Output of a DFT surrogate for known or invented materials

ML-r²SCAN+rVV10 with HSE06 band edges run on cubic PdCu3(100)/tetragonal ZrSiO4(110) contact (remark: this method failed a lab check) finished: n-SBH = 1.90 eV
ML-r²SCAN+rVV10 with HSE06 band edges run on cubic Cr(110)/hexagonal MoS2(0001) contact (remark: this method failed a lab check) finished: n-SBH = 0.67 eV
ML-r²SCAN+rVV10 with HSE06 band edges run on Fm-3m TiN(100) on Immm Na2PtO2(011), fit 4 (remark: this method failed a lab check) finished: n-SBH = 0.89 eV
ML-r²SCAN+rVV10 with HSE06 band edges run on cubic Pt(110)/monoclinic La2SiO5(010) contact (remark: this method failed a lab check) finished: n-SBH = 3.44 eV